amorphous Ge13S43Te44; ML-r²SCAN+rVV10 (remark: a learned potential made the glass); Young's modulus E 17.1 GPa
amorphous Si75Al16Zr9 oxide; ML-r²SCAN+rVV10 (remark: a learned potential made the glass); Young's modulus E 71 GPa
hafnium yttrium aluminum oxynitride glass (Y/(Hf+Y+Al) = 0.37, Al/(Hf+Y+Al) = 0.22, N/(N+O) = 0.5); ML-r²SCAN+rVV10 (remark: a learned potential made the glass); Young's modulus E 136 GPa
Zn0.54Zr0.24In0.22O1.35 glass; ML-r²SCAN+rVV10 (remark: a learned potential made the glass); Young's modulus E 105 GPa
amorphous Y54Zr35Al11 oxide; ML-r²SCAN+rVV10 (remark: a learned potential made the glass); Young's modulus E 125 GPa
Hf0.66Al0.18Zr0.16O1.91 glass; ML-r²SCAN+rVV10 (remark: a learned potential made the glass); Young's modulus E 151 GPa
amorphous Hf76Nb14Al10 oxide; ML-r²SCAN+rVV10 (remark: a learned potential made the glass); Young's modulus E 142 GPa
Hf0.63Si0.37O2 glass; ML-r²SCAN+rVV10 (remark: a learned potential made the glass); Young's modulus E 108 GPa